Surrogate-model predictions

| Crystal | Space group | System | Theory | Result |
|---|---|---|---|---|
| bulk hexagonal BN | - | nearest-neighbour configuration of the Hf_B substitutional defect and substitutional Ga on the B site | ML-predicted HSE06 | binding energy evaluated at the conduction band's bottom 0.39 eV |
| wurtzite GaN | - | nearest-neighbor pair of a K atom at an interstitial site and Zr in place of one Ga atom | ML-HSE06 | charge-conserving binding energy for Zr_Ga(+1) + K_i(+1) → Zr_Ga–K_i(+2) -0.35 eV |
| zinc-blende InP | - | nearest-neighbor pair of Zr at an In site and Al substituting for In | ML-predicted HSE06 | defect-pair binding energy for Al_In(0) + Zr_In(+1) → Al_In–Zr_In(+1) -0.04 eV |
| periclase (MgO) | - | Ag occupying one Mg site and a single N atom replacing O on neighbouring sites | ML-predicted HSE06 | binding energy with pair and constituents neutral 0.76 eV |
| diamond-cubic Ge | - | substitutional As on the Ge sublattice paired with a Li interstitial | surrogate HSE06 | neutral binding energy 0.05 eV |
| wurtzite ZnO | - | As in place of one Zn atom paired with an In atom occupying a Zn site | ML-estimated HSE06 | complex binding energy with E_F at the valence band's top -1.4 eV |
| diamond cubic silicon | - | interstitial vanadium neighboring a substitutional nitrogen dopant | ML-predicted HSE06 | binding energy of the complex for N(Si)[-1] + vanadiumᵢ[+1] -> (N(Si)–vanadiumᵢ)[0] (> 0 is attractive) 2.27 eV |
| crystalline InGaZnO4, with Ga and Zn ordered in rows | - | Sc_Zn-Y_In pair | surrogate HSE06 | E_B (neutral) 0.09 eV |
| zinc-blende ZnTe | - | Mn on the Zn sublattice and Sn substituting for Zn on neighbouring sites | ML-predicted HSE06 | binding energy of the pair in charge state +2 0.12 eV |
| β-Si3N4 | - | complex of Sn substituting for Si and a single C atom replacing Si at nearest-neighbour separation | ML-predicted HSE06 | energy released by the reaction C_Si(-2) + Sn_Si(-2) → C_Si–Sn_Si(-4) -0.02 eV |
| Hf0.5Zr0.5O2 in hafnia's polar orthorhombic form, with Hf and Zr in alternate (001) planes | - | extra O atom between lattice sites in the first coordination shell of the Ga-on-Hf substitution | ML-HSE06 | charge-conserving binding energy for Ga_Hf(-1) + O_i(-2) → Ga_Hf–O_i(-3) 0.14 eV |
| zinc-blende SiGe | - | K_i interstitial beside palladium in place of one silicon atom, an ordered alloy | ML-predicted HSE06 | neutral binding energy 1.11 eV |
| bixbyite In2O3 | - | As substituting for O paired with the Li_i defect at nearest-neighbour distance | estimated HSE06 | binding energy for all-neutral constituents 1.28 eV |
| alpha-quartz SiO2 | P3221 | nearest-neighbor pair of Zn substituting for Si and a B atom occupying a Si site | estimated HSE06 | binding energy associated with B_Si(0) + Zn_Si(-1) → B_Si–Zn_Si(-1) 1.42 eV |
| monoclinic HfO2 | - | Te_O substitution beside F at an O site | ML-HSE06 | pair binding energy (F_O(+1) + Te_O(0) → F_O–Te_O(+1)) 0.46 eV |
| 3C-SiC | - | Ge on C's site next to interstitial Na | surrogate HSE06 | binding energy for all-neutral constituents 0.29 eV |
| diamond | - | Re_C-Re_C pair | surrogate HSE06 | binding energy at E_F = the conduction band's bottom 3.86 eV |
| anatase TiO2 | - | arsenic atom occupying a titanium site next to yttrium substituting for titanium | estimated HSE06 | neutral binding energy 2.82 eV |
| wurtzite AlN | - | one Li atom in place of a host Al atom directly beside the Mn_Al substitutional defect | estimated HSE06 | binding energy for E_F pinned at the conduction band's bottom -1.06 eV |
| zinc-blende GaAs | F-43m | extra F atom between lattice sites and interstitial Cr on neighbouring sites | ML-predicted HSE06 | binding energy, neutral complex from neutral partners 1.55 eV |
| zircon, ZrSiO4 | - | Mg on Si's site next to interstitial F | estimated HSE06 | binding energy (positive if they attract) (Mg_Si(-1) + F_i(0) → Mg_Si–F_i(-1)) 1.65 eV |
| bixbyite Y2O3 | - | nearest-neighbor pair of a Li_Y substitution and Ca substituting for Y | ML-predicted HSE06 | E_B (neutral) 1.07 eV |
| zinc-blende GaSb | - | Se occupying one Sb site with a single B atom replacing Ga as its nearest neighbour | ML-HSE06 | binding energy of the neutral pair -0.23 eV |
| rutile SnO2 | P42/mnm | single Fe atom replacing Sn with an empty O lattice site as its nearest neighbour | ML-predicted HSE06 | complex binding energy, Fe_Sn(0) + v_O(+1) → Fe_Sn–v_O(+1) 0.37 eV |